# ML estimates for known or invented materials

Compound, Method, Remark, Barrier height Φ_Bn [eV]
Zr3In in contact with 4H-SiC(000-1), ML-r2SCAN with HSE06 band edges, this method failed a lab check, 0.99
HfMo2 in contact with gallium nitride (0001), ML-r2SCAN with HSE06 band edges, this method failed a lab check, 0.84
Zr2Ni on ZnO(10-10), ML-r2SCAN with HSE06 band edges, this method failed a lab check, -0.25
ZrNi on ZnS(001), ML-r2SCAN with HSE06 band edges, this method failed a lab check, 1.00